Surrogate-model predictions for possibly hypothetical materials (not calculations).

Na₂MgSe₂O₆ (R3̄m)
functional: ML-r2SCAN shifted to the HSE06 gap
birefringence at long wavelengths: 0.177

AuPt₃Sb (C2/c)
functional: ML-r2SCAN meta-GGA
daylight through a 10 nm film: 23.9 %

Rh4Cu2AlZr (P-3m1)
functional: ML-r2SCAN meta-GGA
lowest plasma frequency: 3.62 eV

PtMnSbO₆ (Pc)
functional: ML-r2SCAN+U
estimated least direct gap slope with log volume: -1.90 eV

NiMn₃ZnP₄ (Pmc2₁)
functional: ML-r2SCAN+rVV10
size of the spin polarisation at Fermi level: 0.4 %

BiYSb₂S₂ (P4mm)
functional: ML-r2SCAN+rVV10
density: 6.39 g/cm³

B7AsO12 (P21/c)
functional: ML-r2SCAN meta-GGA
density: 2.24 g/cm³

C2/m CuAl(001) on Pnma YB4(100)
functional: ML-r2SCAN+rVV10 with HSE06 band edges
remark: this method failed a lab check
hole barrier: 0.52 eV